Properties predicted by machine learning

[an ML model of a learned potential] amorphous Ge25Si13Se20S42: ρ_mass = 2.98 g/cm3
[an ML model of a learned potential] amorphous Ti0.67La0.16Sc0.17O1.83: ρ_mass = 4.73 g/cm3
[an ML model of a learned potential] amorphous Sb17Ge10Si3Se70: ρ_mass = 4.50 g/cm3
[an ML model of a learned potential] amorphous Sb64Mg21Ti15 oxide: ρ_mass = 4.32 g/cm3
[an ML model of a learned potential] amorphous Ge0.49As0.23S0.22Si0.06: ρ_mass = 4.19 g/cm3
[an ML model of a learned potential] amorphous Ga57Y43 oxynitride with 37% N: ρ_mass = 4.79 g/cm3
[an ML model of a learned potential] amorphous Te0.45Se0.29Ge0.19Si0.07: ρ_mass = 4.63 g/cm3
[an ML model of a learned potential] amorphous Si48Al29Sc12La11 oxide: ρ_mass = 3.06 g/cm3
[an ML model of a learned potential] amorphous Te0.63Ge0.21Se0.12Sb0.04: ρ_mass = 5.24 g/cm3
[an ML model of a learned potential] amorphous As33Se59S8: ρ_mass = 4.08 g/cm3
[an ML model of a learned potential] amorphous S0.76Sb0.15V0.09: ρ_mass = 3.05 g/cm3
[an ML model of a learned potential] amorphous Se0.62As0.34Sb0.04: ρ_mass = 4.34 g/cm3
[an ML model of a learned potential] amorphous Te0.5Ge0.41As0.09: ρ_mass = 5.32 g/cm3
[an ML model of a learned potential] amorphous Se0.8As0.12S0.08: ρ_mass = 3.96 g/cm3
[an ML model of a learned potential] amorphous Sb12Si10Se78: ρ_mass = 4.19 g/cm3
[an ML model of a learned potential] amorphous Te0.44Ge0.3Se0.17Si0.09: ρ_mass = 4.75 g/cm3
[an ML model of a learned potential] amorphous Si0.53Al0.44La0.03O1.77: ρ_mass = 2.58 g/cm3
[an ML model of a learned potential] amorphous As83La9Ta8 oxynitride with 31% N: ρ_mass = 4.73 g/cm3
[an ML model of a learned potential] amorphous Ge24Ga14Se62: ρ_mass = 4.39 g/cm3
[an ML model of a learned potential] amorphous Se0.72As0.24Si0.04: ρ_mass = 4.07 g/cm3
[an ML model of a learned potential] amorphous S0.54Ge0.32As0.14: ρ_mass = 3.18 g/cm3
[an ML model of a learned potential] amorphous silicon magnesium oxynitride (Si0.92Mg0.08O0.96N0.64): ρ_mass = 2.65 g/cm3
[an ML model of a learned potential] amorphous As0.42S0.34Ga0.15Te0.09: ρ_mass = 4.02 g/cm3
[an ML model of a learned potential] amorphous silicon aluminum titanium oxynitride (Si0.84Al0.09Ti0.07O1.039N0.61): ρ_mass = 2.67 g/cm3